Rough figures, taken from calculations and perturbed at random.

For the conduction-band offset (LaOBr minus WSSe) for a lanthanum oxybromide/WSSe van der Waals heterostructure, the approximate r2SCAN+rVV10 with HSE06 band edges value is about 1.4 eV.
In the case of a magnesium bromide/BiITe van der Waals heterostructure, the conduction-band offset (MgBr2 minus BiITe) from approximate r2SCAN+rVV10 with HSE06 band edges is 2.7 eV.
The value we adopt for the approximate r2SCAN+rVV10 with HSE06 band edges conduction-band offset (Mo0.5W0.5Te2 minus PtTeS) of a MoxW1−xTe2 (x = 0.5)/PtTeS van der Waals heterostructure (remark: unreliable, as it has next to no gap) is about 1.4 eV.
Estimated conduction-band offset (Ca(OH)2 minus HfSeS) for a calcium hydroxide/HfSeS van der Waals heterostructure (approximate r2SCAN+rVV10 with HSE06 band edges): 3.62 eV.
For reference, the approximate r2SCAN+rVV10 with HSE06 band edges conduction-band offset (SrFI minus InSe) for a SrFI/indium monoselenide van der Waals heterostructure is about 2.9 eV.
For reference, the approximate r2SCAN+rVV10 with HSE06 band edges conduction-band offset (HfNCl minus GaGeTe) for a hafnium nitride chloride/gallium germanium telluride van der Waals heterostructure is -1.16 eV.
